Surrogate-model predictions

1. tetragonal Nb5Ge3(101)/hexagonal V2GaC(0001) junction: ML-predicted r²SCAN+rVV10 work of separation per unit area 4.74 J m-2
2. cubic Ni(111)/TiO2(101) (I41/amd) junction: ML-predicted r²SCAN+rVV10 (remark: this method failed a lab check: work of separation) work of separation per unit area 1.22 J m-2
3. hexagonal Ta2GaC(0001)/cubic K(100) junction: ML-predicted r²SCAN+rVV10 work of separation per unit area 1.15 J m-2
4. Cmcm HfTe5(010) on Fm-3m Rh(111): ML-predicted r²SCAN+rVV10 work of separation per unit area 1.33 J m-2